Learned estimates of DFT results for real and hypothetical materials

At the ML-G0W0 with spin-orbit coupling level, LiAlSe2 (No. 72) shows a predicted electronic band gap of 4.47 eV.
At the ML-hybrid DFT (HSE06) level, Ca3PbS4 (Pm-3m) shows a predicted electronic band gap of 1.60 eV.
According to ML-hybrid DFT (HSE06), Cs2Li2Re2SiCl16 (No. 12) has a predicted electronic band gap of 2.85 eV.
At the ML-hybrid DFT (HSE06) level, BaIn2SiSnSe7 (No. 20) shows a predicted electronic band gap of 2.23 eV.
According to ML-hybrid DFT (HSE06), Cs2Dy2USe6 (No. 12) (remark: 4f levels left out) has a predicted electronic band gap of 2.53 eV.
According to ML-hybrid DFT (HSE06), LaY2B9O18 (No. 14) has a predicted electronic band gap of 7.39 eV.
According to ML-hybrid DFT (HSE06), Zr2N2Te (I4/mmm) has a predicted electronic band gap of 0.58 eV.
At the ML-hybrid DFT (HSE06) level, Y2PdS4 (No. 227) shows a predicted electronic band gap of 0.24 eV.
At the ML-hybrid DFT (HSE06) level, YZnF5 (P-1) shows a predicted electronic band gap of 7.59 eV.
According to ML-HSEsol, Al2Ge2O7 (C2/m) has a predicted electronic band gap of 5.81 eV.
According to ML-hybrid DFT (HSE06), Sr3Th2ZrP6 (No. 12) has a predicted electronic band gap of 0.46 eV.
At the ML-hybrid DFT (HSE06) level, BaYAgSe3 (No. 63) shows a predicted electronic band gap of 2.12 eV.